Properties predicted by machine learning (not calculations).

ML-r²SCAN with HSE06's shift gives a-(HfO2)0.674(ZrO2)0.183(P2O5)0.08(Ta2O5)0.063 (remark: a learned potential made the glass; this method failed a lab check) a predicted Tauc gap of 5.17 eV.
ML-r²SCAN with HSE06's shift gives amorphous Ti0.6Si0.27La0.13O1.94 (remark: a learned potential made the glass; this method failed a lab check) a predicted Tauc gap of 4.28 eV.
ML-r²SCAN with HSE06's shift predicts that amorphous La0.51Ta0.35Hf0.08Al0.06O1.89 (remark: a learned potential made the glass; this method failed a lab check) has a predicted Tauc gap of 5.15 eV.
ML-r²SCAN with HSE06's shift predicts that amorphous Ge8Se92 (remark: a learned potential made the glass; this method failed a lab check) has a predicted Tauc gap of 1.55 eV.
ML-r²SCAN with HSE06's shift gives amorphous B55Si45 oxynitride with 25% N (remark: a learned potential made the glass; this method failed a lab check) a predicted Tauc gap of 5.50 eV.
ML-r²SCAN with HSE06's shift gives amorphous Pd41Ti34Hf25 oxide (remark: a learned potential made the glass; this method failed a lab check) a predicted Tauc gap of 3.60 eV.
ML-r²SCAN with HSE06's shift predicts that amorphous Fe56Sc44 oxide (remark: a learned potential made the glass; this method failed a lab check) has a predicted Tauc gap of 4.15 eV.
ML-r²SCAN with HSE06's shift predicts that amorphous Ga0.34Sn0.11Ge0.29As0.26 (remark: a learned potential made the glass; this method failed a lab check) has a predicted Tauc gap of 0.56 eV.
ML-r²SCAN with HSE06's shift gives amorphous lanthanum aluminum oxynitride (Al/(La+Al) = 0.32, N/(N+O) = 0.4) (remark: a learned potential made the glass; this method failed a lab check) a predicted Tauc gap of 3.16 eV.
ML-r²SCAN with HSE06's shift gives amorphous Zn62In26Co12 oxide (remark: a learned potential made the glass; this method failed a lab check) a predicted Tauc gap of 2.18 eV.
ML-r²SCAN with HSE06's shift predicts that amorphous In0.4Sn0.28Ga0.2Zn0.12O1.58 (remark: a learned potential made the glass; this method failed a lab check) has a predicted Tauc gap of 2.25 eV.
ML-r²SCAN with HSE06's shift gives amorphous hafnium aluminum silicon zirconium oxynitride (Al/(Hf+Al+Si+Zr) = 0.14, Si/(Hf+Al+Si+Zr) = 0.05, Zr/(Hf+Al+Si+Zr) = 0.05, N/(N+O) = 0.85) (remark: a learned potential made the glass; this method failed a lab check) a predicted Tauc gap of 2.93 eV.
ML-r²SCAN with HSE06's shift predicts that amorphous Y0.61B0.39O1.5 (remark: a learned potential made the glass; this method failed a lab check) has a predicted Tauc gap of 6.02 eV.
ML-r²SCAN with HSE06's shift predicts that amorphous Hf80Al11Y9 oxynitride with 25% N (remark: a learned potential made the glass; this method failed a lab check) has a predicted Tauc gap of 3.85 eV.
ML-r²SCAN with HSE06's shift predicts that amorphous silicon aluminum oxynitride (Al/(Si+Al) = 0.45, N/(N+O) = 0.55) (remark: a learned potential made the glass; this method failed a lab check) has a predicted Tauc gap of 4.96 eV.
ML-r²SCAN with HSE06's shift predicts that amorphous Te0.6Al0.4O1.8 (remark: a learned potential made the glass; this method failed a lab check) has a predicted Tauc gap of 3.83 eV.
ML-r²SCAN with HSE06's shift predicts that amorphous lutetium lanthanum boron oxynitride (La/(Lu+La+B) = 0.18, B/(Lu+La+B) = 0.11, N/(N+O) = 0.49) (remark: a learned potential made the glass; this method failed a lab check) has a predicted Tauc gap of 3.10 eV.
ML-r²SCAN with HSE06's shift gives amorphous In0.07Te0.81Se0.05S0.07 (remark: a learned potential made the glass; this method failed a lab check) a predicted Tauc gap of 0.56 eV.
ML-r²SCAN with HSE06's shift gives amorphous Ge0.17Si0.16Te0.32Se0.35 (remark: a learned potential made the glass; this method failed a lab check) a predicted Tauc gap of 1.06 eV.
ML-r²SCAN with HSE06's shift gives amorphous Ge0.58Sb0.13S0.29 (remark: a learned potential made the glass; this method failed a lab check) a predicted Tauc gap of 0.45 eV.
ML-r²SCAN with HSE06's shift gives amorphous N39Si37Sr17P7 oxide (remark: a learned potential made the glass; this method failed a lab check) a predicted Tauc gap of 4.83 eV.
ML-r²SCAN with HSE06's shift predicts that amorphous La0.57Ti0.26Al0.17O1.63 (remark: a learned potential made the glass; this method failed a lab check) has a predicted Tauc gap of 4.75 eV.
ML-r²SCAN with HSE06's shift gives amorphous Zr54Si46 oxide (remark: a learned potential made the glass; this method failed a lab check) a predicted Tauc gap of 5.49 eV.
ML-r²SCAN with HSE06's shift predicts that amorphous Ta65Si18W13Hf4 oxide (remark: a learned potential made the glass; this method failed a lab check) has a predicted Tauc gap of 4.45 eV.
ML-r²SCAN with HSE06's shift predicts that amorphous Ta44Ga40Zn16 oxide (remark: a learned potential made the glass; this method failed a lab check) has a predicted Tauc gap of 4.75 eV.
ML-r²SCAN with HSE06's shift gives amorphous Si53Al47 oxynitride with 14% N (remark: a learned potential made the glass; this method failed a lab check) a predicted Tauc gap of 5.84 eV.
ML-r²SCAN with HSE06's shift predicts that a-(Al2O3)0.355(ZrO2)0.377(B2O3)0.094(CaO)0.174 (remark: a learned potential made the glass; this method failed a lab check) has a predicted Tauc gap of 5.57 eV.
ML-r²SCAN with HSE06's shift gives amorphous Sb57S23Te20 (remark: a learned potential made the glass; this method failed a lab check) a predicted Tauc gap of 0.52 eV.
ML-r²SCAN with HSE06's shift gives amorphous Zr0.62Al0.21Sc0.17O1.81 (remark: a learned potential made the glass; this method failed a lab check) a predicted Tauc gap of 5.25 eV.
ML-r²SCAN with HSE06's shift predicts that a-(SiO2)0.925(B2O3)0.059(La2O3)0.016 (remark: a learned potential made the glass; this method failed a lab check) has a predicted Tauc gap of 7.31 eV.
ML-r²SCAN with HSE06's shift gives amorphous Ta74Co26 oxide (remark: a learned potential made the glass; this method failed a lab check) a predicted Tauc gap of 4.48 eV.
ML-r²SCAN with HSE06's shift gives amorphous Sn0.11Ge0.18Se0.71 (remark: a learned potential made the glass; this method failed a lab check) a predicted Tauc gap of 1.44 eV.